Predictions of a model fitted to DFT for real and hypothetical materials (not simulated directly).

Crystal & Symmetry & Case & Method & Change of net moment [μB] \\
\hline
Nb$_3$MgHf$_3$LiN$_8$ & No. 115 & neutral Mg vacancy, Mg-rich growth conditions & ML-DFT (r2SCAN) & 0.00 \\
antimony pentafluoride & No. 87 & neutral Sb vacancy, Sb-rich growth conditions & ML-r²SCAN+rVV10 & 1.01 \\
Ti3Th2N & Immm & neutral Ti vacancy, Ti-rich & ML-DFT (r2SCAN) & 0.17 \\
barium aluminum arsenide BaAl$_2$As$_2$ & No. 14 & neutral As vacancy, As-rich growth conditions & ML-r²SCAN+rVV10 & 1.01 \\
TaLi$_8$As$_7$O$_{24}$ & No. 146 & neutral Li vacancy, Li-rich growth conditions & ML-DFT (r2SCAN) & 1.02 \\
gallium arsenide & No. 216 & neutral As vacancy, As-rich growth conditions & ML-r²SCAN+rVV10 & 0.95 \\
GaYGeO$_5$ & No. 55 & neutral Ga vacancy, Ga-rich growth conditions & ML-DFT (r2SCAN) & 0.96 \\
SrBi2Ta2Se9 & Cmc21 & neutral Sr vacancy, Sr-rich & ML-DFT (r2SCAN) & -0.01 \\
scandium rhodium phosphide ScRhP & No. 189 & neutral P vacancy, P-rich growth conditions & ML-DFT (r2SCAN) & 0.00 \\
ZnMgSePo & No. 160 & neutral Mg vacancy, Mg-rich growth conditions & ML-DFT (r2SCAN) & -0.01 \\
Ti$_2$GeN & No. 194 & neutral Ti vacancy, Ti-rich growth conditions & ML-DFT (r2SCAN) & 0.00 \\
Co$_3$SrRb$_8$B$_2$O$_{12}$ & No. 2 & neutral Rb vacancy, Rb-rich growth conditions & ML-DFT (r2SCAN) & 0.89 \\
Ba$_2$AlTl$_{18}$Ir$_3$ intermetallic & No. 160 & neutral Ba vacancy, Ba-rich growth conditions & ML-DFT (r2SCAN) & 0.00 \\
barium strontium vanadium oxide BaSrV$_2$O$_7$ & No. 71 & neutral vanadium vacancy, V-rich growth conditions & ML-DFT (r2SCAN) & 0.99 \\
GaYSiO & No. 166 & neutral O vacancy, O-rich growth conditions & ML-DFT (r2SCAN) & 0.01 \\
Sn$_8$Se$_7$Te & No. 2 & neutral Te vacancy, Te-rich growth conditions & ML-r²SCAN+rVV10 & 0.00 \\
Ag5Pd2 & C2/c & neutral Ag vacancy, Ag-rich & ML-DFT (r2SCAN) & 0.00 \\
tantalum vanadium iridium selenide Ta$_4$V$_2$Ir$_3$Se$_{21}$ & No. 12 & neutral Se vacancy, Se-rich growth conditions & ML-r²SCAN+rVV10 & 0.01 \\
beryllium tantalum aluminum phosphide Be$_2$TaAlP$_4$ & No. 82 & neutral Be vacancy, Be-rich growth conditions & ML-DFT (r2SCAN) & 0.01 \\
Mg$_2$AsN$_3$ & No. 36 & neutral N vacancy, N-rich growth conditions & ML-DFT (r2SCAN) & 0.97 \\
calcium yttrium copper telluride CaYCuTe$_3$ & No. 63 & neutral Te vacancy, Te-rich growth conditions & ML-DFT (r2SCAN) & 0.00 \\
Y2GeO5 & Pnma & neutral Y vacancy, Y-rich & ML-DFT (r2SCAN) & 1.26 \\
uranium platinum arsenide UPt$_2$As$_2$ & No. 129 & neutral U vacancy, U-rich growth conditions & ML-DFT (r2SCAN) & 2.28 \\
TiNi$_4$Pt$_3$ intermetallic & No. 139 & neutral Ni vacancy, Ni-rich growth conditions & ML-DFT (r2SCAN) & -0.02 \\